Estimates for ideal, clean interfaces

We ran ML-r2SCAN+rVV10 on bcc K(110) on an orthorhombic MoO3(100) substrate (remark: this method failed a lab check: work of separation) and found that its ideal work of separation is 2.55 J/m2.

We ran ML-r2SCAN+rVV10 on hexagonal PtSn(10-11) on a CsCl-type LiTl(100) substrate and found that its ideal work of separation is 2.15 J/m2.

We ran ML-r2SCAN+rVV10 on P42/mnm CoGa3(111) on Fm-3m PbSe(111) (remark: this method failed a lab check: work of separation) and found that its ideal work of separation is 0.93 J/m2.

When C15 ZrW2(100) on a trigonal Ta2C(01-11) substrate is calculated with ML-r2SCAN+rVV10, the ideal work of separation is 4.45 J/m2.

When Pm-3m ThRh3(110) on P-3m1 ZrTe2(0001) is calculated with ML-r2SCAN+rVV10, the ideal work of separation is 1.99 J/m2.

We ran ML-r2SCAN+rVV10 on Cmcm ScGe(111) on F-43m GaN(110) (remark: this method failed a lab check: work of separation) and found that its ideal work of separation is 2.58 J/m2.

We ran ML-r2SCAN+rVV10 on Pm-3m HoTl(110) on P42/mnm TiO2(110) (remark: this method failed a lab check: work of separation) and found that its ideal work of separation is 2.17 J/m2.

When Ti(0001) on GaN(11−20) (wurtzite structure) is calculated with ML-r2SCAN+rVV10 (remark: this method failed its lab check), the ideal work of separation is 3.58 J/m2.

We ran ML-r2SCAN+rVV10 on hexagonal PtSb(10-11) on a hexagonal Ru(10-10) substrate and found that its ideal work of separation is 3.34 J/m2.

We ran ML-r2SCAN+rVV10 on Fm-3m Ir2P(110) on Pm-3m TiRu(110) and found that its ideal work of separation is 4.77 J/m2.

We ran ML-r2SCAN+rVV10 on CsCl-type HoHg(100) on a tetragonal BaNb4O6(100) substrate and found that its ideal work of separation is 2.91 J/m2.

When hexagonal Re(0001) on a tetragonal Ba2CaWO6(101) substrate is calculated with ML-r2SCAN+rVV10 (remark: this method failed a lab check: work of separation), the ideal work of separation is 0.67 J/m2.

We ran ML-r2SCAN+rVV10 on tetragonal MoSi2(101) on a rhombohedral Ba2PCl(0001) substrate (remark: this method failed a lab check: work of separation) and found that its ideal work of separation is 0.6 J/m2.

We ran ML-r2SCAN+rVV10 on Fm-3m Ir(110) on I4/mmm NbGa3(101) and found that its ideal work of separation is 4.7 J/m2.

We ran ML-r2SCAN+rVV10 on fcc Pt(100) on an orthorhombic ZrGeTe4(010) substrate (remark: this method failed a lab check: work of separation) and found that its ideal work of separation is 1.41 J/m2.

We ran ML-r2SCAN+rVV10 on tetragonal TaO2(110) on an orthorhombic Ag2SiO3(010) substrate (remark: this method failed a lab check: work of separation) and found that its ideal work of separation is 1.66 J/m2.

When I4/mmm TiAl3(001) on Fd-3m Si(100) is calculated with ML-r2SCAN+rVV10 (remark: this method failed a lab check: work of separation), the ideal work of separation is 3.77 J/m2.

We ran ML-r2SCAN+rVV10 on tetragonal BaTiO3(100) on an orthorhombic Sb2Se3(101) substrate and found that its ideal work of separation is 0.5 J/m2.

When P63mc KSnAs(10-10) on Pm-3m CsBr(110) is calculated with ML-r2SCAN+rVV10, the ideal work of separation is 0.29 J/m2.

When the La(001)/B-terminated W2B(001) interface is calculated with ML-r2SCAN+rVV10 (remark: this method has passed no lab check, and failed one on pairs that react), the ideal work of separation is 3.09 J/m2.

We ran ML-r2SCAN+rVV10 on P63/mmc Co(10-11) on Pm-3m PdCu3(100) and found that its ideal work of separation is 3.53 J/m2.

When cubic V3Sb(110) on an orthorhombic Co2Si(100) substrate is calculated with ML-r2SCAN+rVV10, the ideal work of separation is 6.01 J/m2.

When cubic LaZn(110) on a cubic CeO2(110) substrate is calculated with ML-r2SCAN+rVV10 (remark: this method failed a lab check: work of separation), the ideal work of separation is 2.81 J/m2.

We ran ML-r2SCAN+rVV10 on bcc Ta(110) on an orthorhombic Rb2PtS2(001) substrate (remark: this method failed a lab check: work of separation) and found that its ideal work of separation is 0.42 J/m2.